# Surrogate-model predictions for possibly hypothetical materials (not first-principles results)

ML-HSE06, on the structure from r2SCAN run on In2NbO5 (P-1) finished: high-frequency dielectric constant (HSE06) = 5.03
ML-r2SCAN with hybrid band edges run on amorphous Si0.8Nd0.2O1.9 on GaN (remark: a learned potential made the glass; this method failed a lab check; 4f levels left out) finished: conduction band offset of the insulator with respect to the semiconductor = 3.48 eV
ML-DFT-HSE06 run on Bi15ScZr8O40 (P1) finished: ε_inf = 5.30
an ML model of a dielectric-dependent hybrid+SOC run on Ba0.5Pb0.5HfO3/SrHfO3 on LaScO3(001) (remark: this method failed a lab check) finished: conduction band offset of the second layer with respect to the first layer = 1.33 eV
ML-r2SCAN+rVV10 run on Ge2Bi6S17 (P4/nmm) (remark: without LO-TO splitting) finished: top zone-centre optical mode = 478 1/cm
ML-HSE06+SOC run on InAs0.875Sb0.125–In0.5625Al0.4375As0.6875Sb0.3125 heterointerface, (001) orientation, at the in-plane lattice constant of AlAs0.125Sb0.875 (remark: this method failed a lab check) finished: conduction band offset of the second layer with respect to the first layer = 0.65 eV
ML-DFT-HSE06 run on ordered NaGaTe0.5Se1.5 (C2), missing Te atom (v_Te) (remark: further charges may be stable) finished: ε(0/-) − E_v = 1.99 eV
ML-DFT-HSE06 run on Ca2PdO4 (I4/mmm) finished: predicted band gap E_g = 0.07 eV
an ML model of the study of a defect (r2SCAN, against HSE06's band edges, with one trapped carrier's self-interaction removed) run on Zn3WN4 (Pmn21), P on W's site (remark: further charges may be stable) finished: E_f(defect) at E_F = (E_V + E_C)/2 for the most favorable chemical potentials = 1.00 eV
ML-DFT-r2SCAN run on ZrZn2Al5 (I4/mmm) finished: plasma frequency ω_p = 5.51 eV
ML-r2SCAN+rVV10 run on amorphous Ge38Ni5Se33Te24 (remark: a learned potential made the glass) finished: Young modulus = 24.6 GPa
ML-DFT-r2SCAN run on CoTc4Si3 (I4/mcm), (110) surface finished: electron work function = 4.88 eV